compound, space group, theory, Im ε_inter at ħω = 0.75 eV
Y3VIn2Ga13Fe3, P2/m, ML-DFT (r2SCAN), 43.4